A fitted model's guesses for possibly hypothetical materials.

We ran ML-DFT (r2SCAN) on a (11-1) slab of Na3ScO3 (space group C2/m) and found that its IP is 3.90 eV. When a (100) slab of Nb4Co5As5 (space group I-4) is calculated with ML-DFT (r2SCAN), the IP is 4.21 eV.